Cs₂P₃(001) (Fmmm) covered by YF₃(010) (Pnma) was studied in ML-r2SCAN+rVV10 with HSE06 band edges, where its valence-band offset (YF₃ minus Cs₂P₃) equals -7.25 eV.
Within ML-r2SCAN+rVV10 with HSE06 band edges, Cmc21 Si2N2O(100) on Fd-3m Ge(100) is found to have a valence-band offset (Si₂N₂O minus Ge) of -2.88 eV.